{"compound": "Pm-3m CuAu3(110) on Fm-3m CaF2(111)", "method": "ML-r2SCAN+rVV10", "remark": "this method failed a lab check", "work of separation per unit area [J/m^2]": 0.56}
{"compound": "monoclinic Mn₂BrCl₃", "space_group": "C2/m, No. 12", "method": "ML-DFT-HSE06", "estimated band-gap energy [eV]": 4.57}
{"compound": "tetragonal Bi₂LaO₄I", "space_group": "P4/mmm, No. 123", "system": "Liᵢ center, in the growth environment that most promotes this defect", "method": "ML-r2SCAN with HSE06 band edges", "remark": "further charges may be stable", "midgap formation energy [eV]": 0.27}
{"compound": "tetragonal MnGa₂S₄ (manganese gallium sulfide)", "space_group": "I-4, No. 82", "system": "(210) facet", "method": "ML-DFT-r2SCAN", "valence band maximum below the vacuum level [eV]": 6.10}